# Estimates from a network trained on simulations for real and hypothetical materials (not simulated directly)

Calculations on Sn on Y's site in Y3CuSnS7 (space group P63) (in the growth that favours it most) with ML-r²SCAN with HSE06 band edges (remark: further charges may be stable) yield a midgap formation energy of 0.62 eV.